Calculated results with some random noise added

- silicon, In on Si's site next to Te on Si's site: approximate HSE06 charge-neutral pair binding energy 1.58 eV
- zinc-blende GaAs, In substituting for Ga and a single Ga atom replacing As side by side: approximate HSE06 binding energy at E_F = the conduction band's bottom 0 eV
- wurtzite AlN, Ga_Al-V_Al complex: approximate HSE06 (remark: Ga_Al–v_Al can rearrange into a lower defect; v_Al can rearrange into a lower defect) energy lowering upon pairing, Ga_Al(0) + v_Al(-2) → Ga_Al–v_Al(-2) 0.23 eV
- monoclinic ZrO2, nearest-neighbor pair of the oxygen vacancy and strontium in place of one zirconium atom: approximate HSE06 binding energy (positive if they attract) (Fermi level at mid-gap) 1.82 eV
- fluorite CaF2, V_Ca-V_F complex: approximate HSE06 (remark: the host may rearrange around v_Ca(0)) charge-neutral pair binding energy 7.09 eV
- HfO2 [Pca21], Sc on Hf's site next to Sc on Hf's site: approximate HSE06 charge-neutral pair binding energy 0.51 eV
- wurtzite GaN, Li replacing a Ga atom next to a Sc atom occupying a Ga site: approximate HSE06 binding energy for Li_Ga(0) + Sc_Ga(0) → Li_Ga–Sc_Ga(0) -0.16 eV
- bixbyite In2O3, first-neighbour pair formed by one Ge atom in place of a host In atom and Ti on the In sublattice: approximate HSE06 binding energy of the +2 complex -0.4 eV
- monoclinic Ga2O3, Cl on O's site next to Ti on Ga's site: approximate HSE06 binding energy (positive if they attract) (between neutral defects) 0.53 eV
- Hf0.5Zr0.5O2 in hafnia's polar orthorhombic form, with Hf and Zr in alternate (001) planes, Mg_Hf-V_O pair: approximate HSE06 fixed-charge binding energy (q = -4) -0.63 eV
- rhombohedral LaAlO3, nearest-neighbor pair of an oxygen vacancy and the lanthanum vacancy: approximate HSE06 complex binding energy, v_La(-3) + v_O(+1) → v_La–v_O(-2) 0.56 eV
- α-Al2O3, Mg_Al-N_O complex: approximate HSE06 (remark: Mg_Al–N_O(-2) is lower with its parts further apart) complex binding energy with E_F at mid-gap -0.94 eV
- wurtzite ZnO, copper replacing a zinc atom next to a lithium atom occupying a zinc site: approximate HSE06 (remark: Li_Zn probably holds its hole too weakly here) fixed-charge binding energy for Cu_Zn(0) + Li_Zn(-1) → Cu_Zn–Li_Zn(-1) 0.14 eV
- α-quartz SiO2, single C atom replacing Si adjacent to an extra Na atom between lattice sites: approximate HSE06 (remark: the host may rearrange around C_Si–Na_i(-2); some electrons of C_Si–Na_i(-2) may be the host's own; C_Si–Na_i can rearrange into a lower defect; the host may rearrange around Na_i(-1)) binding energy of the pair in charge state -2 2.41 eV
- β-Si3N4, Ge_Si-Si_N pair: approximate HSE06 (remark: Ge_Si–Si_N can rearrange into a lower defect) Fermi-level-dependent binding energy at the valence band's top 2.99 eV
- crystalline InGaZnO4, with Ga and Zn ordered in rows, first-neighbour pair formed by substitutional W on the In site and the N-on-O substitution: approximate HSE06 binding energy of the +1 complex 1.63 eV
- hexagonal BN, nearest-neighbour pair of Al at a site normally held by B and a single C atom replacing N: approximate HSE06 association energy for Al_B(0) + C_N(0) → Al_B–C_N(0) 0.11 eV
- bixbyite Sc2O3, Si in place of one Sc atom beside N substituting for O: approximate HSE06 (remark: N_O–Si_Sc(+6) may not be converged; the host may rearrange around N_O–Si_Sc(+6)) complex binding energy with E_F at the host's own trapped hole's level 1.44 eV
- zinc-blende AlAs, nearest-neighbour pair of the Be_Al substitutional defect and an extra H atom between lattice sites: approximate HSE06 (remark: Be_Al–H_i(-2) is lower with its parts further apart) reaction energy gain for Be_Al(-1) + H_i(-1) → Be_Al–H_i(-2) -0.62 eV
- alpha-SnO [P4/nmm], nearest-neighbour pair of F on the O sublattice and the Na-on-Sn substitution: approximate HSE06 binding energy when E_F lies at the valence band's top 0.57 eV
- zinc-blende GaSb, Te on Sb's site next to Zn on Ga's site: approximate HSE06 complex binding energy, Te_Sb(+1) + Zn_Ga(-1) → Te_Sb–Zn_Ga(0) 0.09 eV
- zinc-blende ZnSe, hydrogen interstitial beside indium substituting for zinc: approximate HSE06 binding energy (positive if they attract) (In_Zn(+1) + H_i(+1) → In_Zn–H_i(+2)) -0.71 eV
- ZB InP, P atom occupying an In site next to substitutional Si on the In sublattice: approximate HSE06 binding energy in the neutral charge state 0.75 eV
- 4H-SiC [P63mc], As on Si's site next to interstitial H: approximate HSE06 fixed-charge binding energy for As_Si(+1) + H_i(-1) → As_Si–H_i(0) 0.35 eV